# A fitted model's guesses for materials that may not exist

Compound  Symmetry  Case  Functional  Surface energy [J/m^2]
rhombohedral Pb4SnSe5  R-3m  (10-14) face  ML-r2SCAN+rVV10  0.38
RhAl4  P-1  (1-11) surface  ML-r2SCAN  1.23